Learned estimates of DFT results for possibly hypothetical materials.

Compound & Space group & Functional & Result \\
\hline
KNO3 & R3m & ML-r2SCAN & r2SCAN-calculated ε_inf 2.18 \\
AgMgGaTe3 & Cm & ML-r2SCAN and r2SCAN+rVV10 & ε∞ 7.88 \\
(H3O)I & R3m & ML-HSE06 & ε∞ 2.96 \\
Cd2TeO4 & P-3m1 & ML-r2SCAN+U and HSE06 & ε∞ 4.30 \\
MnThS3 & Pnma & ML-r2SCAN and HSE06 & ε∞ 7.63 \\
YInN2 & Pna21 & ML-r2SCAN & ε∞ 6.09 \\
ZnSc2O4 & Fd-3m & ML-r2SCAN & ε∞ 4.16 \\
LaMg2Al2IrPtO11 & P-31c & ML-HSE06 & ε∞ 5.41 \\
Li3YAs2 & P-3m1 & ML-r2SCAN & r2SCAN-calculated ε_inf 10.6 \\
LiCrHfSe4 & I422 & ML-r2SCAN & ε∞ 8.7 \\
La2TiO4(CN2) & P21/c & ML-r2SCAN & ε∞ 4.96 \\
enstatite (MgSiO3) & - & ML-HSE06 & ε∞ 2.63 \\
KSr2TaO5 & Immm & ML-r2SCAN & ε∞ 3.52 \\
CeTh2N4 & Pbam & ML-r2SCAN and r2SCAN+rVV10 & ε∞ 8.7 \\
Li2MgSiTe4 & Pc & ML-r2SCAN & r2SCAN-calculated ε_inf 5.43 \\
Ba6Bi2Ga4O15 & Cc & ML-r2SCAN & ε∞ 3.88 \\
La2Si2O7 & Fd-3m & ML-r2SCAN & r2SCAN-calculated ε_inf 4.22 \\
YAl3(BO3)4 & R32 & ML-HSE06 & ε∞ 2.99 \\
Ca6SbP3 & P21/m & ML-r2SCAN and r2SCAN+rVV10 & ε∞ 7.21 \\
Rb42Al11InAs26 & P1 & ML-r2SCAN and r2SCAN+rVV10 & ε∞ 5.57 \\
Rb2CdBr4 & I4/mmm & ML-r2SCAN+U+rVV10 and HSE06 & ε∞ 2.95 \\
SiCN3H6I3 & P21/c & ML-r2SCAN & r2SCAN-calculated ε_inf 3.26 \\
KHoV4O12 & C2/c & ML-r2SCAN & ε∞ 3.57 \\
NaSc2F7 & Cmmm & ML-r2SCAN & ε∞ 2.22 \\
K2MoF6 & Pa-3 & ML-r2SCAN+U and HSE06 & ε∞ 2.15 \\
CaMnF6 & R-3m & ML-HSE06 & ε∞ 2.48 \\
NaLi7V8O24 & Pm & ML-HSE06 & ε∞ 3.64 \\
C3H4N4Na2O7 & C2/c & ML-r2SCAN & r2SCAN-calculated ε_inf 2.63 \\
ZnMoO4 & C2/m & ML-r2SCAN & r2SCAN-calculated ε_inf 3.74 \\
BAsO4 & I-4 & ML-r2SCAN & r2SCAN-calculated ε_inf 2.88 \\
PNTe2S & P3m1 & ML-HSE06, on the structure from r2SCAN+rVV10 & HSE06 electronic dielectric constant 15.9 \\
Cu4WO5 & P4/nmm & ML-r2SCAN & r2SCAN-calculated ε_inf 6.95 \\